# Approximate values from a learned model for known or invented materials (not calculations)

* glassy Ge5Si8Te68S19 (at.%): ML-r2SCAN with HSE06's shift (remark: a learned potential made the glass; this method failed a lab check) predicted Tauc bandgap Eg 0.67 eV
* glassy As10Sb64Te10S16 (at.%): ML-r2SCAN with HSE06's shift (remark: a learned potential made the glass; this method failed a lab check) predicted Tauc bandgap Eg 0.31 eV
* amorphous Sb47Sn5Se48: ML-r2SCAN with HSE06's shift (remark: a learned potential made the glass; this method failed a lab check) predicted Tauc bandgap Eg 0.76 eV
* amorphous Ni92Nb8 oxynitride with 45% N: ML-r2SCAN with HSE06's shift (remark: a learned potential made the glass; this method failed a lab check) predicted Tauc bandgap Eg 2.86 eV
* glassy (Al2O3)0.418(ZrO2)0.553(HfO2)0.028: ML-r2SCAN with HSE06's shift (remark: a learned potential made the glass; this method failed a lab check) predicted Tauc bandgap Eg 5.44 eV
* glassy Si0.88Y0.12O1.225N0.476: ML-r2SCAN with HSE06's shift (remark: a learned potential made the glass; this method failed a lab check) predicted Tauc bandgap Eg 5.23 eV
* glassy Na0.8B0.2O0.426N0.183: ML-r2SCAN with HSE06's shift (remark: a learned potential made the glass; this method failed a lab check) predicted Tauc bandgap Eg 3.05 eV
* amorphous Pt50Mg30Ti20 oxide: ML-r2SCAN with HSE06's shift (remark: a learned potential made the glass; this method failed a lab check) predicted Tauc bandgap Eg 3.83 eV
* amorphous Si48Nb46Ta6 oxide: ML-r2SCAN with HSE06's shift (remark: a learned potential made the glass; this method failed a lab check) predicted Tauc bandgap Eg 4.55 eV
* glassy Si5Te13Se82 (at.%): ML-r2SCAN with HSE06's shift (remark: a learned potential made the glass; this method failed a lab check) predicted Tauc bandgap Eg 1.18 eV
* glassy Sn30Se57S13 (at.%): ML-r2SCAN with HSE06's shift (remark: a learned potential made the glass; this method failed a lab check) predicted Tauc bandgap Eg 1.15 eV
* amorphous Zn6Te61Se33: ML-r2SCAN with HSE06's shift (remark: a learned potential made the glass; this method failed a lab check) predicted Tauc bandgap Eg 0.64 eV